Surrogate-model predictions

Calculations on cubic Ni3Ge(111)/rhombohedral MgTiO3(0001) with estimated r²SCAN+rVV10 (remark: this method failed a lab check: work of separation) yield a work of separation of 0.81 J/m².